Estimated by a model fitted to DFT

ferroelectric orthorhombic hafnium(IV) oxide, substitutional B impurity at the Hf site next to a substitutional Y impurity at the Hf site (B_Hf–Y_Hf) by ML-HSE => association energy (isolated defects minus complex) for B_Hf^2+ + Y_Hf^0 ⇌ (B_Hf-Y_Hf)^2+ 1.18 eV
4H-SiC [P63mc], Cl on C's site next to interstitial Li by surrogate HSE (remark: shallow levels aren't counted) => (1+/2+) charge transition level above the VBM 2.3 eV